Approximate values from a learned model for possibly hypothetical materials (not calculations):

## glassy BaO-In2O3-WO3 (molar ratio 52.4:22:25.6)
ML-r²SCAN+rVV10 results
remark: a learned potential made the glass
energy of formation: -2.48 eV/atom

## amorphous Co59Ni15Ta26
ML-r2SCAN results
remark: a learned potential made the glass
energy of formation: 0.01 eV/atom

## amorphous Fe42B27Ni25Ta6
ML-r2SCAN results
remark: a learned potential made the glass
energy of formation: -0.06 eV/atom

## melt-quenched amorphous Ta56Ni44
ML-r2SCAN results
remark: a learned potential made the glass
energy of formation: -0.05 eV/atom

## melt-quenched amorphous Fe69B26Zr5
ML-r2SCAN results
remark: a learned potential made the glass
energy of formation: -0.03 eV/atom

## glassy Bi2O3-Nb2O5 (molar ratio 75:25)
ML-r²SCAN+rVV10 results
remark: a learned potential made the glass
energy of formation: -1.82 eV/atom

## amorphous Ga45Al32Zr23 oxynitride with 38% N
ML-r²SCAN+rVV10 results
remark: a learned potential made the glass
energy of formation: -2.10 eV/atom

## amorphous Al37Zn36Te15Ge12 oxide
ML-r²SCAN+rVV10 results
remark: a learned potential made the glass
energy of formation: -2.19 eV/atom